Rough figures, taken from calculations and perturbed at random.

For a system consisting of indium in cobalt at 800 K, the approximate r2SCAN meta-GGA solute segregation energy at the strongest trapping site is -1.1 eV.
For the solute segregation energy at the strongest trapping site of carbon in molybdenum at 500 K, approximate r2SCAN meta-GGA yields -2.98 eV.
The solute segregation energy at the strongest trapping site obtained with approximate r2SCAN meta-GGA for tantalum in silver at 500 K is -0.35 eV.
Applied to niobium in nickel at 900 K, approximate r2SCAN meta-GGA gives the solute segregation energy at the strongest trapping site as about -0.86 eV.
For silicon in tungsten at 900 K, the approximate r2SCAN meta-GGA solute segregation energy at the strongest trapping site is -2.2 eV.
Note on fluorine in hexagonal close-packed cobalt at 550 K: solute segregation energy at the strongest trapping site with approximate r2SCAN meta-GGA is -0.85 eV.
Turning to lithium in tantalum at 650 K, the approximate r2SCAN meta-GGA solute segregation energy at the strongest trapping site amounts to -0.84 eV.
The approximate r2SCAN meta-GGA value of the solute segregation energy at the strongest trapping site for osmium in silver at 450 K is -0.35 eV.
Entry for Pt in hcp Co at 800 K: approximate r2SCAN meta-GGA solute segregation energy at the strongest trapping site = about -0.19 eV.
Method: approximate r2SCAN meta-GGA; property: solute segregation energy at the strongest trapping site; structure: F in Ru at 650 K; value: -1.89 eV.
The predicted solute segregation energy at the strongest trapping site for barium in palladium at 850 K, using approximate r2SCAN meta-GGA, is -1.8 eV.
The approximate r2SCAN meta-GGA prediction for the solute segregation energy at the strongest trapping site of zirconium in palladium at 850 K is -0.07 eV.
Using approximate r2SCAN meta-GGA, we find that the solute segregation energy at the strongest trapping site for manganese in platinum at 700 K is about -0.08 eV.
